Bi8Br4Gd3HoO16 (space group Pm), at 300 K by ML-r2SCAN → lattice thermal conductivity without isotope scattering 2.74 W/(m·K)
Cs8La4Se16U3Y (space group P-1), temperature: 300 by ML-r²SCAN+rVV10 → mean κ_lat at 300 K with no phonon–isotope scattering (r2SCAN phonon BTE) 1.25 W/(m·K)